Output of a DFT surrogate for real and hypothetical materials (not first-principles results).

[ML-r2SCAN+U] Mg7Mn16O31 (magnesium manganese oxide) in Pnma: estimated minimum direct energy gap = 1.02 eV
[ML-DFT (r2SCAN)] Al2Cr24Si6IrRh3 in Pmmm: average elastic wave velocity vm = 4.42 km/s
[ML-DFT (r2SCAN)] BeGeN2 in Pna21: phonon contribution to the Helmholtz free energy (T = 50 K) = 101.6 meV/atom
[ML-DFT (r2SCAN)] La17Bi5Pd3Au6 intermetallic in P-6m2: R_min at the reflectivity dip = 36.5 %
[ML-DFT (r2SCAN)] HfFeP (hafnium iron phosphide) in P-62m: real part of the dielectric constant at a wavelength of 633 nm = 6.2
[ML-r2SCAN+U shifted to the HSE06 gap] CaCrF6 in R-3: long-wavelength birefringence = 0.0099
[ML-r2SCAN+U] ordered Ba0.5Ca0.5Fe2O4 in Cmmm, neutral point defect Va_Ca, Ca-rich: ΔM_net = 0.18 Bohr magnetons
[ML-DFT (r2SCAN)] (20-1) BaPt(VO4)2 surface in C2/m: position of filled surface states above the valence band edge = 0.311 eV
[ML-DFT (r2SCAN)] FePtZn intermetallic in I4mm: resistivity × MFP, worst axis = 11.7 ×10⁻¹⁶ Ω m²
[ML-DFT (r2SCAN)] NiFe2Te4 (nickel iron telluride) in C2/m: magnitude of the spin polarisation of the Fermi-level density of states = 0.6 %
[ML-DFT (r2SCAN)] NiNb6Bi intermetallic in Pm-3: ρλ = 15.3 ×10⁻¹⁶ Ω m²
[ML-r2SCAN with HSE06 band edges] Dy2O3 in P-3m1, interstitial H, in the growth that favours it most (remark: further charges may be stable): defect formation energy at the valence band maximum (q = +1) = -1.35 eV